Surrogate-model predictions

1. ZnSe (100) [F$\bar{4}$3m]/TbN (100) [Fm$\bar{3}$m]: estimated r2SCAN+rVV10 work of separation 1.04 J/m²
2. Ta (110) [Im$\bar{3}$m]/PrScO$_3$ (100) [Pnma]: estimated r2SCAN+rVV10 (remark: this method failed a lab check: work of separation) work of separation 2.26 J/m²
3. V$_3$S (110) [I$\bar{4}$2m]/Mo$_2$N (001) [I4$_1$/amd]: estimated r2SCAN+rVV10 work of separation 3.17 J/m²
4. W (111) [Im$\bar{3}$m]/Ir$_3$Si (001) [I4/mcm]: estimated r2SCAN+rVV10 work of separation 5.98 J/m²
5. Y$_2$Si$_2$O$_7$ (110) with an Al (111) overlayer: estimated r2SCAN+rVV10 (remark: this method failed a lab check: a work of adhesion's change between two substrates) work of separation 1 J/m²
6. TmNiSb (100) [F$\bar{4}$3m]/BaHBr (001) [P4/nmm]: estimated r2SCAN+rVV10 work of separation 0.88 J/m²
7. NbAs (103) [I4$_1$md]/Sn (110) [I4$_1$/amd]: estimated r2SCAN+rVV10 work of separation 1.48 J/m²
8. CuAu$_3$ (110) [Pm$\bar{3}$m]/Cr$_3$C$_2$ (001) [Pnma]: estimated r2SCAN+rVV10 work of separation 3.09 J/m²
9. P4/nmm BiOCl(001) on Pnma Ba3GeO(010): estimated r2SCAN+rVV10 work of separation 0.73 J/m²
10. DyH$_2$ (111) [Fm$\bar{3}$m]/RuO$_2$ (110) [P4$_2$/mnm]: estimated r2SCAN+rVV10 work of separation 3.81 J/m²
11. HfSi$_2$ (010) [Cmcm]/W$_2$B (001) [I4/mcm]: estimated r2SCAN+rVV10 work of separation 6 J/m²
12. NaScO$_2$ (0001) [R$\bar{3}$m]/K$_3$Bi (10$\bar{1}$0) [P6$_3$/mmc]: estimated r2SCAN+rVV10 work of separation 0.98 J/m²
13. R-3m NaN3(01-12) on Pnma SnS(100): estimated r2SCAN+rVV10 work of separation 0.26 J/m²
14. Ca (111) [Fm$\bar{3}$m]/Co$_2$AlSi$_2$ (0001) [P$\bar{3}$m1]: estimated r2SCAN+rVV10 work of separation 2.99 J/m²
15. Gd$_2$BiO$_2$ (001) [I4/mmm]/YGa$_2$ (10$\bar{1}$1) [P6/mmm]: estimated r2SCAN+rVV10 work of separation 1.9 J/m²
16. Ni$_3$Ge (100) [Pm$\bar{3}$m]/BaF$_2$ (110) [Fm$\bar{3}$m]: estimated r2SCAN+rVV10 (remark: this method failed a lab check: work of separation) work of separation 0.6 J/m²